Approximate values from a learned model for materials that may not exist (not calculations).

We ran ML-r2SCAN+rVV10 on Ho₂CaS₄ (space group Pnma, orthorhombic) (remark: without LO-TO splitting) and found that its highest optical phonon frequency at Γ is 349 1/cm.
When cubic gallium arsenide (100)/rhombohedral SrCeN₂ (101̄4) is calculated with ML-r2SCAN+rVV10 with HSE06 band edges, the ΔEv (GaAs relative to SrCeN₂) is 1.29 eV.
When UMn2FeO7 (space group C2/m) is calculated with ML-HSE, the estimated energy band gap is 1.43 eV.
We ran ML-DD-RSH-CAM on a vacancy on the nitrogen sublattice in Zr₂NaN₃ (space group P3̄m1, trigonal) (remark: further charges may be stable) and found that its (1+/0) level relative to the valence band maximum is 2.69 eV.
When amorphous Ta₀.₃₈Y₀.₃₄Si₀.₂₈O₁.₂₅N₀.₅₁ is calculated with ML-HSE (remark: a learned potential made the glass), the estimated band gap including tail states is 3.76 eV.
We ran ML-r2SCAN and r2SCAN+rVV10 on AgYSrTe₂Se (space group Cmcm, orthorhombic) and found that its electronic dielectric constant is 7.81.
When Cd₂HgS₃ (space group R3̄m, rhombohedral) is calculated with ML-r²SCAN, the r2SCAN-calculated ε_inf is 7.57.
When thorium diarsenide (space group P6/mmm, hexagonal) is calculated with ML-r²SCAN, the shear modulus of elasticity is 49 GPa.
When CoSb₂O₃Cl₂ (space group P1̄, triclinic) is calculated with ML-r²SCAN, the electronic dielectric constant is 4.39.
We ran ML-r²SCAN on MnZnCa₂O₅ (space group Ima2, orthorhombic) (remark: without LO-TO splitting) and found that its highest optical phonon frequency at Γ is 713 1/cm.
When amorphous (Ta₂O₅)₀.₅₇₅(GeO₂)₀.₄₂₅ is calculated with ML-r²SCAN (remark: a learned potential made the glass), the DC dielectric constant is 14.5.
We ran ML-r²SCAN on Be₂Si₂As₃P (space group C2, monoclinic) and found that its average lattice thermal conductivity κL at room temperature without isotope scattering (Boltzmann transport equation, r2SCAN) is 94 W m-1 K-1.